HfNiSnPdF12 [Pmn21] by ML-r2SCAN meta-GGA → zero-point vibrational energy (ZPVE) 52.1 meV atom⁻¹
Zn2VO4 [I41/amd] by ML-r²SCAN+U → highest phonon frequency ω_max 794 1/cm